1. HgCdTeSe (space group R3m), lanthanum-for-mercury substitution, in the growth that favours it most: ML-r²SCAN+rVV10 with HSE06 band edges (remark: further charges may be stable) formation energy for EF in the middle of the band gap 1.4 eV
2. Ba₂(PO₄)I (131) surface (space group Pbcm): ML-DFT-r2SCAN surface energy γ 0.4 J/m^2
3. yttrium magnesium palladium arsenide (YMgPd₅As₂) (space group P6₃/mmc), (213̄0) slab: ML-DFT-r2SCAN surface energy γ 1.2 J/m^2
4. Ti₂Nb₃Al₄ intermetallic (space group C2/m), (401̄) slab: ML-DFT-r2SCAN WF 4.2 eV
5. monoclinic Y₂SiO₅(201̄) on a cubic InP(100) substrate: ML-r²SCAN+rVV10 with HSE06 band edges ΔEv (Y₂SiO₅ relative to InP) -3.1 eV
6. K2In3Al3Te10 (space group R32): ML-DFT-r2SCAN shear modulus G 9 GPa
7. GaAs0.375Sb0.625/In0.5Ga0.5As0.1875P0.8125 on InP(001): ML-HSE06+SOC (remark: this method failed a lab check) ΔEv (GaAs₀.₃₇₅Sb₀.₆₂₅ relative to In₀.₅Ga₀.₅As₀.₁₈₇₅P₀.₈₁₂₅) 0.7 eV
8. YSc3Hf2N6 (space group C2/m): ML-DFT-r2SCAN room-temperature resistivity 12 μΩ·cm